Estimated by a model fitted to DFT

crystal	theory	remark	result
antiperovskite Ti3AlC (100) on top of NaCl-type LaBi (100)	ML-predicted r2SCAN+rVV10	-	interface separation energy 1.54 J/m^2
Fd-3m LuIr2(110) on R-3m CdCN2(01-12)	ML-predicted r2SCAN+rVV10	this method failed a lab check: work of separation	interface separation energy 1.72 J/m^2
P6/mmm YSi2(10-11) on Im-3m Na(100)	ML-predicted r2SCAN+rVV10	-	interface separation energy 0.82 J/m^2
hexagonal Mo2GaC (10-12) on top of cubic Mg2Ge (110)	ML-predicted r2SCAN+rVV10	this method failed a lab check: work of separation	interface separation energy 1.95 J/m^2
Ce(001) on ReB2(11−20) (rhenium diboride structure)	ML-predicted r2SCAN+rVV10	this method has passed no lab check, and failed one on pairs that react	work of interfacial separation per unit area 3.97 J/m^2
Cmcm YGe(010) on Fm-3m LiF(100)	ML-predicted r2SCAN+rVV10	this method failed a lab check: work of separation	interface separation energy 0.55 J/m^2
cubic CoGa (111) on top of body-centered cubic Li (100)	ML-predicted r2SCAN+rVV10	-	interface separation energy 2.59 J/m^2
cubic ZnSe (100) on top of ReO3-type ScF3 (100)	ML-predicted r2SCAN+rVV10	-	interface separation energy 0.87 J/m^2